Estimates, from a fitted model

Table. ML-estimated band gap [eV].
Cu2HfSe4, 0.70
BaCe2FeO5, 1.98
Ba1.5402C0.2718H2.618Br, 3.07
BaZnMnS4, 1.85
Si2Ag2HgGe3S12, 2.61
Sm4Ge2S3Te7, 0.82
MgSInGa0.85Sb0.15Se3, 2.63
BaSiAg2S4, 2.40